Estimates for ideal, clean interfaces

1. Ag3Sn(001)/RuB2(100) interface: estimated r²SCAN+rVV10 work per unit area to separate the interface into two free surfaces 2.42 J m⁻²
2. Ti(0001)/Mo-ended SrMoO3(001): estimated r²SCAN+rVV10 (remark: this method has passed no lab check, and failed one on pairs that react) reversible work per unit area to separate the interface into two free surfaces 4.1 J m⁻²
3. Ba2OTe(001)/Si2CN4(100) interface: estimated r²SCAN+rVV10 work per unit area to separate the interface into two free surfaces 0.55 J m⁻²
4. Na(110)/Sc-ended ScB2(0001): estimated r²SCAN+rVV10 (remark: this method has passed no lab check, and failed one on pairs that react) reversible work per unit area to separate the interface into two free surfaces 1.09 J m⁻²